{"formula": "Pd2Ca5O9", "sg": "P321, trigonal", "case": "at 300 K", "xc": "ML-r²SCAN", "isochoric heat capacity Cv [MJ/(m³ K)]": 2.63}
{"formula": "Nd3Si2O8F", "sg": "Pnma, orthorhombic", "case": "at 300 K", "xc": "ML-r²SCAN", "isochoric heat capacity Cv [MJ/(m³ K)]": 2.21}